Provenance: each value below was estimated by a machine-learned model emulating the named method, and none was calculated or measured. Some random noise has been added.

For the Mo interstitial at the SiGe(001) face beneath a layer of V3Si (remark: an idealized interface), the ML-estimated r2SCAN dopant segregation energy (best interface site relative to the semiconductor interior, negative if the interface is preferred) is about -2.8 eV.
The ML-estimated HSE06 result for the pair binding energy of one Cu atom in place of a host B atom and Y on the B sublattice in adjacent positions in the bulk hexagonal BN lattice (remark: all defects neutral) is 1.6 eV.
In the ML-estimated r2SCAN+rVV10 description of the La(111)/Al-ended 312 MAX-type Ti3AlC2(0001) interface after the addition of Mg at 3.8 atoms per nm² (remark: this method has passed no lab check, and failed one on pairs that react), the impurity-modified work of separation is 2.0 J/m2.
For the B_i defect at the interface that Si(001) forms with WSi2 (MoSi2 type) (remark: an idealized interface), the ML-estimated r2SCAN interface segregation energy is about -3.5 eV.
We report the ML-estimated HSE06 defect-pair binding energy (all species neutral, positive for attraction) for a pair of adjacent defects in ZrSiO4 (I41/amd) comprising the O monovacancy and an interstitial Al atom as about 2.2 eV.
In ML-estimated r2SCAN+rVV10, the relaxed film-substrate work of separation associated with a layer of Ru(0001) on a substrate of Zr-ended orthorhombic perovskite-type CaZrO3(010) with O impurities at 1.4e15 cm⁻² sandwiched between them (remark: this method failed a lab check: a work of adhesion's change between two substrates) is about 0.8 J/m2.
If ML-estimated r2SCAN+rVV10 is used for Mo(110) bonded to Mo-ended SrMoO3(001) (cubic perovskite structure) with 14.3 C atoms per square nanometre in between (remark: this method has passed no lab check, and failed one on pairs that react), the resulting work of separation after relaxation is 1.8 J/m2.
According to ML-estimated r2SCAN+rVV10, the relaxed interfacial work of separation for the TiN(001)/VB(111) (CrB structure) boundary decorated with 12.4 N atoms per square nanometre (remark: this method has passed no lab check, and failed one on pairs that react) equals 0.6 J/m².
In this work, the attachment energy (one extra neutral interstitial joining a neutral cluster, positive if bound) for the complex formed when the Ti_i defect joins the dopant-decorated vacancy InV in Ge (Fd-3m) at the ML-estimated HSE06 level is about 2.0 eV.
Note on interstitial Sc with the F-on-N substitution as its nearest neighbour in bulk hexagonal BN: defect binding energy (pair and separate parts all uncharged, positive means bound) with ML-estimated HSE06 is 2.8 eV.
Estimated segregation energy per atom (most stable interface position minus a position inside the semiconductor) for Ga substituting for Si at the buried interface of MgGa2-covered Si(111) (remark: an idealized interface) (ML-estimated r2SCAN): -0.8 eV.
We report the ML-estimated HSE06 pair binding energy (energy of the isolated neutral defects minus that of the neutral pair) for the Au-on-Ge substitution next to Cd on the Ge sublattice in SiGe as about 0.9 eV.
Result for the first-neighbour pair formed by the Pd_Ga substitutional defect and the Fe interstitial in β-Ga2O3, ML-estimated HSE06 level, neutral-state binding energy: 1.4 eV.
For an interstitial vanadium atom at the buried interface of amorphous HfO1.22N0.52-covered SiGe(001) (remark: an idealized interface; a learned potential made the glass), the interface segregation energy expected from ML-estimated r2SCAN is -1.4 eV.
